A fitted model's guesses for known or invented materials.

We ran ML-HSE06+SOC on the ZnS<sub>1−x</sub>Te<sub>x</sub> (x = 0.8125)/In<sub>x</sub>Ga<sub>1−x</sub>As (x = 0.375) heterojunction, pseudomorphic on GaSb(001) and found that its predicted energy gap of ZnS<sub>0.1875</sub>Te<sub>0.8125</sub> is 1.62 eV.
When the In<sub>0.125</sub>Al<sub>0.8125</sub>Ga<sub>0.0625</sub>As<sub>0.6875</sub>P<sub>0.3125</sub>/In<sub>x</sub>Ga<sub>1−x</sub>P (x = 0.3125) heterojunction, pseudomorphic on GaAs(001) is calculated with ML-HSE06+SOC, the predicted energy gap of In<sub>0.125</sub>Al<sub>0.8125</sub>Ga<sub>0.0625</sub>As<sub>0.6875</sub>P<sub>0.3125</sub> is 1.97 eV.
When the GaAs<sub>1−x</sub>Sb<sub>x</sub> (x = 0.5)/Cd<sub>0.8125</sub>Mg<sub>0.1875</sub>S<sub>0.875</sub>Te<sub>0.125</sub> heterojunction, pseudomorphic on MgS<sub>0.4375</sub>Se<sub>0.5625</sub>(001) is calculated with ML-HSE06+SOC, the predicted energy gap of GaAs<sub>0.5</sub>Sb<sub>0.5</sub> is 0.81 eV.
When In0.625Ga0.375As/In0.3125Ga0.6875As on Zn0.625Cd0.375Se(001) is calculated with ML-HSE06+SOC, the predicted energy gap of In<sub>0.625</sub>Ga<sub>0.375</sub>As is 0.56 eV.
We ran ML-HSE06+SOC on AlAs0.8125P0.1875/Al0.8125Ga0.1875As on GaAs(001) and found that its predicted energy gap of AlAs<sub>0.8125</sub>P<sub>0.1875</sub> is 1.97 eV.
We ran ML-HSE06+SOC on the In<sub>x</sub>Ga<sub>1−x</sub>As (x = 0.25)/InP<sub>1−x</sub>Sb<sub>x</sub> (x = 0.5) heterojunction, pseudomorphic on InP<sub>0.5</sub>Sb<sub>0.5</sub>(110) and found that its predicted energy gap of In<sub>0.25</sub>Ga<sub>0.75</sub>As is 0.129 eV.
When the Si<sub>1−x</sub>Sn<sub>x</sub> (x = 0.125)/AlAs<sub>1−x</sub>P<sub>x</sub> (x = 0.0625) heterojunction, pseudomorphic on GaAs(110) is calculated with ML-HSE06+SOC, the predicted energy gap of Si<sub>0.875</sub>Sn<sub>0.125</sub> is 0.81 eV.
When the In<sub>x</sub>Ga<sub>1−x</sub>As (x = 0.25)/In<sub>0.375</sub>Al<sub>0.625</sub>As<sub>0.4375</sub>P<sub>0.5625</sub> heterojunction, pseudomorphic on GaAs(001) is calculated with ML-HSE06+SOC, the predicted energy gap of In<sub>0.25</sub>Ga<sub>0.75</sub>As is 0.95 eV.
When the InP<sub>1−x</sub>Sb<sub>x</sub> (x = 0.625)/In<sub>0.1875</sub>Al<sub>0.6875</sub>Ga<sub>0.125</sub>Sb heterojunction, pseudomorphic on In<sub>0.3125</sub>Ga<sub>0.6875</sub>Sb(001) is calculated with ML-HSE06+SOC, the predicted energy gap of InP<sub>0.375</sub>Sb<sub>0.625</sub> is 0.227 eV.
We ran ML-HSE06+SOC on In0.4375Ga0.5625As/AlAs0.375Sb0.625 on InAs(001) and found that its predicted energy gap of In<sub>0.4375</sub>Ga<sub>0.5625</sub>As is 0.286 eV.
When the Zn<sub>x</sub>Cd<sub>1−x</sub>Se (x = 0.1875)/In<sub>x</sub>Ga<sub>1−x</sub>As (x = 0.4375) heterojunction, pseudomorphic on InP(001) is calculated with ML-HSE06+SOC, the predicted energy gap of Zn<sub>0.1875</sub>Cd<sub>0.8125</sub>Se is 1.44 eV.
When the Al<sub>x</sub>Ga<sub>1−x</sub>P (x = 0.5625)/Al<sub>0.25</sub>Ga<sub>0.75</sub>As<sub>0.875</sub>P<sub>0.125</sub> heterojunction, pseudomorphic on GaP<sub>0.875</sub>Sb<sub>0.125</sub>(110) is calculated with ML-HSE06+SOC, the predicted energy gap of Al<sub>0.5625</sub>Ga<sub>0.4375</sub>P is 2.22 eV.
We ran ML-HSE06+SOC on In0.25Al0.125Ga0.625N/Al0.9375Ga0.0625N on AlN(0001) and found that its predicted energy gap of In<sub>0.25</sub>Al<sub>0.125</sub>Ga<sub>0.625</sub>N is 2.43 eV.
We ran ML-HSE06+SOC on the ZnS<sub>1−x</sub>Te<sub>x</sub> (x = 0.375)/Zn<sub>0.3125</sub>Cd<sub>0.25</sub>Mg<sub>0.4375</sub>S heterojunction, pseudomorphic on InSb(110) and found that its predicted energy gap of ZnS<sub>0.625</sub>Te<sub>0.375</sub> is 0.211 eV.
When In0.1875Al0.8125As/Al0.625Ga0.375As0.625Sb0.375 on InP(001) is calculated with ML-HSE06+SOC, the predicted energy gap of In<sub>0.1875</sub>Al<sub>0.8125</sub>As is 1.74 eV.
When the Si<sub>1−x</sub>Ge<sub>x</sub> (x = 0.5)/Ge heterojunction, pseudomorphic on GaP<sub>0.875</sub>Sb<sub>0.125</sub>(001) is calculated with ML-HSE06+SOC, the predicted energy gap of Si<sub>0.5</sub>Ge<sub>0.5</sub> is 1.02 eV.
When the In<sub>0.1875</sub>Al<sub>0.0625</sub>Ga<sub>0.75</sub>As/Al<sub>0.375</sub>Ga<sub>0.625</sub>As<sub>0.625</sub>Sb<sub>0.375</sub> heterojunction, pseudomorphic on GaP<sub>0.625</sub>Sb<sub>0.375</sub>(001) is calculated with ML-HSE06+SOC, the predicted energy gap of In<sub>0.1875</sub>Al<sub>0.0625</sub>Ga<sub>0.75</sub>As is 1.10 eV.
When the Ge<sub>1−x</sub>Sn<sub>x</sub> (x = 0.03125)/GaAs<sub>1−x</sub>Sb<sub>x</sub> (x = 0.375) heterojunction, pseudomorphic on In<sub>0.375</sub>Al<sub>0.625</sub>As(001) is calculated with ML-HSE06+SOC, the predicted energy gap of Ge<sub>0.96875</sub>Sn<sub>0.03125</sub> is 0.321 eV.
We ran ML-HSE06+SOC on the In<sub>0.375</sub>Ga<sub>0.625</sub>As<sub>0.25</sub>Sb<sub>0.75</sub>/In<sub>0.75</sub>Ga<sub>0.25</sub>As<sub>0.625</sub>Sb<sub>0.375</sub> heterojunction, pseudomorphic on GaSb(001) and found that its predicted energy gap of In<sub>0.375</sub>Ga<sub>0.625</sub>As<sub>0.25</sub>Sb<sub>0.75</sub> is 0.265 eV.
We ran ML-HSE06+SOC on Ge/GaAs0.5625P0.4375 on GaAs(110) and found that its predicted energy gap of Ge is 0.70 eV.
When the In<sub>x</sub>Ga<sub>1−x</sub>As (x = 0.5625)/InP heterojunction, pseudomorphic on In<sub>0.5</sub>Al<sub>0.5</sub>As(001) is calculated with ML-HSE06+SOC, the predicted energy gap of In<sub>0.5625</sub>Ga<sub>0.4375</sub>As is 0.60 eV.
We ran ML-HSE06+SOC on the In<sub>0.25</sub>Al<sub>0.625</sub>Ga<sub>0.125</sub>As<sub>0.25</sub>P<sub>0.75</sub>/In<sub>x</sub>Ga<sub>1−x</sub>As (x = 0.25) heterojunction, pseudomorphic on InP(001) and found that its predicted energy gap of In<sub>0.25</sub>Al<sub>0.625</sub>Ga<sub>0.125</sub>As<sub>0.25</sub>P<sub>0.75</sub> is 1.60 eV.
We ran ML-HSE06+SOC on the Cd<sub>0.4375</sub>Mg<sub>0.5625</sub>S<sub>0.9375</sub>Se<sub>0.0625</sub>/In<sub>0.625</sub>Al<sub>0.25</sub>Ga<sub>0.125</sub>As heterojunction, pseudomorphic on GaAs(110) and found that its predicted energy gap of Cd<sub>0.4375</sub>Mg<sub>0.5625</sub>S<sub>0.9375</sub>Se<sub>0.0625</sub> is 3.14 eV.
We ran ML-HSE06+SOC on the In<sub>x</sub>Al<sub>1−x</sub>P (x = 0.125)/In<sub>x</sub>Al<sub>1−x</sub>As (x = 0.3125) heterojunction, pseudomorphic on GaAs(001) and found that its predicted energy gap of In<sub>0.125</sub>Al<sub>0.875</sub>P is 1.94 eV.
We ran ML-HSE06+SOC on In0.125Ga0.875As0.3125Sb0.6875/Hg0.5Zn0.25Cd0.25S0.1875Se0.8125 on Zn0.625Cd0.375Se(001) and found that its predicted energy gap of In<sub>0.125</sub>Ga<sub>0.875</sub>As<sub>0.3125</sub>Sb<sub>0.6875</sub> is 0.543 eV.
We ran ML-HSE06+SOC on the In<sub>0.8125</sub>Ga<sub>0.1875</sub>As<sub>0.5625</sub>P<sub>0.4375</sub>/Al<sub>x</sub>Ga<sub>1−x</sub>As (x = 0.1875) heterojunction, pseudomorphic on InP(001) and found that its predicted energy gap of In<sub>0.8125</sub>Ga<sub>0.1875</sub>As<sub>0.5625</sub>P<sub>0.4375</sub> is 0.86 eV.
We ran ML-HSE06+SOC on the Al<sub>0.1875</sub>Ga<sub>0.8125</sub>As<sub>0.25</sub>P<sub>0.75</sub>/Al<sub>0.375</sub>Ga<sub>0.625</sub>As<sub>0.375</sub>P<sub>0.625</sub> heterojunction, pseudomorphic on GaAs(110) and found that its predicted energy gap of Al<sub>0.1875</sub>Ga<sub>0.8125</sub>As<sub>0.25</sub>P<sub>0.75</sub> is 1.82 eV.
We ran ML-HSE06+SOC on the AlAs<sub>0.4375</sub>P<sub>0.0625</sub>Sb<sub>0.5</sub>/MgS<sub>1−x</sub>Se<sub>x</sub> (x = 0.6875) heterojunction, pseudomorphic on InP(001) and found that its predicted energy gap of AlAs<sub>0.4375</sub>P<sub>0.0625</sub>Sb<sub>0.5</sub> is 1.60 eV.
We ran ML-HSE06+SOC on In0.875Ga0.125As/In0.1875Al0.25Ga0.5625As0.3125Sb0.6875 on InP(001) and found that its predicted energy gap of In<sub>0.875</sub>Ga<sub>0.125</sub>As is 0.363 eV.
When the In<sub>0.1875</sub>Ga<sub>0.8125</sub>As<sub>0.75</sub>Sb<sub>0.25</sub>/GaAs<sub>1−x</sub>P<sub>x</sub> (x = 0.5) heterojunction, pseudomorphic on GaAs(001) is calculated with ML-HSE06+SOC, the predicted energy gap of In<sub>0.1875</sub>Ga<sub>0.8125</sub>As<sub>0.75</sub>Sb<sub>0.25</sub> is 0.72 eV.
We ran ML-HSE06+SOC on In0.4375Ga0.5625As/Zn0.0625Mg0.9375S on InP(110) and found that its predicted energy gap of In<sub>0.4375</sub>Ga<sub>0.5625</sub>As is 0.60 eV.
We ran ML-HSE06+SOC on the In<sub>x</sub>Ga<sub>1−x</sub>As (x = 0.875)/In<sub>0.5625</sub>Al<sub>0.375</sub>Ga<sub>0.0625</sub>P heterojunction, pseudomorphic on In<sub>0.625</sub>Al<sub>0.375</sub>As(001) and found that its predicted energy gap of In<sub>0.875</sub>Ga<sub>0.125</sub>As is 0.363 eV.